Properties predicted by machine learning for possibly hypothetical materials (not calculations):

At the ML-r2SCAN meta-GGA level, Sc7Sn2Rh4Au [P4/mmm] shows a rigidity modulus of 37 GPa.

At the ML-r2SCAN meta-GGA level, SrAg<sub>2</sub>Pt<sub>2</sub>Au<sub>2</sub> [#139] shows a rigidity modulus of 35 GPa.